Estimates for ideal, clean interfaces

Q: What does estimated r2SCAN+rVV10 give for monoclinic Ga2O3 (100) deposited on half-Heusler LiAlGe (110)?
A: The work of separation per unit area is 1.24 J/m².

Task: estimate the estimated r2SCAN+rVV10 result for Fm-3m SrO(100) on Fm-3m NaBr(100).
Answer: work of separation per unit area 0.37 J/m²